{"compound": "Pt host with Ga solute at T = 650 K", "method": "ML-r²SCAN", "GB segregation free energy [eV]": -0.1}